Surrogate-model predictions for known or invented materials (not calculations):

[ML-r2SCAN+rVV10] hexagonal Li₃Ba₃As₂P (P-62m): estimated VBM–CBM gap = 1.1 eV
[ML-r2SCAN with HSE06 band edges] cubic Ca₆HfO₈ (Fm-3m), aluminum-for-hafnium substitution (Al_Hf) (remark: further charges may be stable): trap level E_t − E_v (-/0) = 1.6 eV
[an ML model of the study of adsorption in HSE06+D4 (starting from r2SCAN's structures)] orthorhombic LaMg₃As₃ (Pnma), (100) facet: E_ads of NH₃ (HSE06+D4) = -0.9 eV
[ML-DFT (r2SCAN)] YAlN2 (Pnma): G-modulus = 102 GPa
[an ML model of the study of adsorption in HSE06+D4 (starting from r2SCAN's structures)] triclinic TiSbO₄ (P-1), (12-1) facet: HSE06+D4 adsorption energy of fluorine = 0.2 eV
[ML-DFT (r2SCAN)] monoclinic Mg₃PdO₂(LuO₃)₂ (C2/m) (remark: without LO-TO splitting): highest Γ-point phonon frequency = 668 cm-1
[an ML model of a learned potential] melt-quenched amorphous TaSiON (23.3 at.% Ta, 7.4 at.% Si, 61.7 at.% O and 7.6 at.% N): density = 5.8 g/cc
[ML-hybrid DFT (HSE06)] trigonal FePtNbO₆ (P-31c), (10-12) facet, from the bulk band edges: E_vac − E_VBM = 7.8 eV
[ML-hybrid DFT (HSE06)] monoclinic ScWN₃ (P2₁/m), manganese-for-scandium substitution (Mn_Sc) (remark: further charges may be stable): trap level E_t − E_v (-/0) = 1.4 eV
[ML-r2SCAN with hybrid band edges] Ga₀.₆Zr₀.₄O₁.₇ in contact with InGaAs₂ (remark: a learned potential made the glass; this method failed a lab check): conduction band offset (insulator relative to the semiconductor) = 1.8 eV
[ML-DFT (r2SCAN)] GaTi3N2 (P63/mmc): room-temperature resistivity = 68 uOhm cm
[ML-DFT (r2SCAN)] hexagonal SrSc₃Al₃Zn₅Ge₂Rh (P-62m): unscreened plasma frequency = 3.0 eV
[ML-r2SCAN+rVV10] melt-quenched amorphous gallium indium tin silicon oxide (Ga₀.₂₆In₀.₂₆Sn₀.₂₅Si₀.₂₃O₁.₇₄) (remark: a learned potential made the glass): density = 5.3 g/cc
[ML-hybrid DFT (HSE06)] melt-quenched amorphous germanium yttrium magnesium oxide (Ge₀.₆₈Y₀.₂₃Mg₀.₀₉O₁.₇₉₅) (remark: a learned potential made the glass): estimated band gap including tail states = 4.7 eV
[ML-DFT (r2SCAN)] rhombohedral Cr₃CoPd₄Pt₈ (R-3m): mean linear CTE at 300 K = 10 ppm/K
[ML-DFT (r2SCAN)] orthorhombic Rh₄PtB₂ (Ima2): estimated VBM–CBM gap = 0.0 eV